Estimated by a model fitted to DFT

Formula  Functional  Remark  Separation work [J/m^2]
cubic Fe3Si(100)/cubic PbTiO3(100) stack  ML-predicted r2SCAN+rVV10  this method failed a lab check: work of separation  3.13
cubic CuAu3(110)/rhombohedral Sr2NBr(10-14) stack  ML-predicted r2SCAN+rVV10  this method failed a lab check: work of separation  1.52